crystal	symmetry	case	method	remark	result
I4/mmm Ba2ZrO4(001) on Pn-3m Cu2O(110)	-	-	ML-r²SCAN+rVV10 with HSE06 band edges	-	valence band lineup (Ba₂ZrO₄ measured from Cu₂O) -1.65 eV
BaLaRhO4	I4mm	-	ML-DFT-HSE06	-	estimated bandgap 1.64 eV
LaReO₇C	Pca2₁	-	ML-DFT-HSE06	-	ion-clamped dielectric constant 2.87
In₀.₂₅Al₀.₃₁₂₅Ga₀.₄₃₇₅N–In₀.₁₂₅Al₀.₃₇₅Ga₀.₅N heterointerface, coherently strained to (101̄0)-oriented GaN	-	-	ML-HSE06+SOC	this method failed a lab check	valence band lineup (In₀.₂₅Al₀.₃₁₂₅Ga₀.₄₃₇₅N measured from In₀.₁₂₅Al₀.₃₇₅Ga₀.₅N) 0.11 eV
NbP2NCl12	C2/c	-	ML-r²SCAN+rVV10	-	estimated bandgap 2.75 eV
K2Sn2O3	I213	neutral O vacancy, O-rich	ML-DFT-r2SCAN	-	formation enthalpy 4.32 eV
AgMg(110)/O-ended delafossite-type PtCoO₂(0001) interface	-	-	ML-r²SCAN+rVV10	this method failed a lab check	ideal work of separation 3.27 J/m²
monolayer Bi2Se3 on Au(100)	-	-	ML-r²SCAN+rVV10	-	energy per unit area to separate the interface into unrelaxed slabs 0.76 J/m²
Bi₂BaLi₂	P4/nmm	-	ML-r²SCAN+rVV10	-	bulk modulus B 32.7 GPa
ZrNaRbS₃	C2/c	-	ML-r²SCAN+rVV10	-	bulk modulus B 31.2 GPa
Ag4Rh2Si3	Amm2	-	ML-DFT-r2SCAN	-	bulk modulus B 137 GPa
amorphous Ta52Ba48 oxide	-	-	ML-r²SCAN with HSE06's shift	a learned potential made the glass; this method failed a lab check	estimated Tauc band gap 5.26 eV
largely disordered Al₃La gate on amorphous hafnium oxide, with 7 interfacial O atoms per nm²	-	-	ML-DFT-r2SCAN	a learned potential made the glass; this method failed a lab check	gate electrode EWF 3.35 eV
Ru₅Ta₃	Cmmm	(131) face	ML-DFT-r2SCAN	-	CO adsorption energy (r2SCAN) -2.43 eV
LaPd₃/germanium(111) Schottky contact	-	-	ML-r²SCAN with HSE06 band edges	this method failed a lab check	n-type Schottky barrier 0.59 eV
Pd₆Ca₂P₃	P6̄2m	(112̄0) face	ML-DFT-PBEsol	-	γ_surf 1.26 J/m²
Pr4HgSe3	I4/mmm	-	ML-r²SCAN+rVV10	-	E_form -1.78 eV per atom
ZrBi₂SrO₆	R3	Mg_Sr defect	ML-DFT-HSE06	further charges may be stable	acceptor ionization energy (0/-) 3.55 eV
Y₂BaSi₂O₇F₂	P1̄	Vac_F defect	ML-DD-RSH-CAM	further charges may be stable	acceptor ionization energy (0/-) 7.73 eV
YCaBa	I4/mmm	Vac_Ba⁰ defect, Ba-rich	ML-DFT-r2SCAN	-	formation enthalpy 1.30 eV
lead(001)/silica(111) (α-cristobalite type) interface	-	-	ML-r²SCAN+rVV10	this method failed a lab check	ideal work of separation 0.37 J/m²
Mo₃Rh₂O₁₂	R3̄	at 300 K	ML-r²SCAN+U	-	lattice contribution to thermal conductivity in the isotopically pure limit 2.80 W m⁻¹ K⁻¹
WO₈Nb₂	C2/m	(100) face	ML-r²SCAN+rVV10	-	IP 7.83 eV
Sn₂PdBa	Cmcm	-	ML-DFT-PBEsol	-	E_form -0.71 eV per atom